InAl7N8 (Cm, #8)
functional: ML-DFT-r2SCAN
electron Fröhlich coupling constant: 0.7

LaZn9Ga3 (C2/m, #12)
functional: ML-DFT-r2SCAN
interband part of Im ε(ω) at a photon energy of 1.25 eV: 59

Ba3Sc2O5Br2 (I4/mmm)
functional: ML-HSE06+D3
magnetic moment per atom: 0.00 μB/atom

BaCu2O2 (I41/amd, #141), interstitial H, in the growth environment that most promotes this defect
functional: ML-r2SCAN with HSE06 band edges
remark: further charges may be stable
formation energy at the VBM for charge state +1: 0.5 eV